Zr4CBi2 [P63/m]; ML-DFT-r2SCAN; highest plasma frequency 2.81 eV